Surrogate-model predictions

| crystal | method | remark | ideal work of separation [J/m²] |
|---|---|---|---|
| tetragonal MoO2(001) grown on K2PtCl4(201) | ML-r2SCAN+rVV10 | this method failed a lab check: work of separation | 0.59 |
| NiAs(10-10) on Al(111) | ML-r2SCAN+rVV10 | - | 1.58 |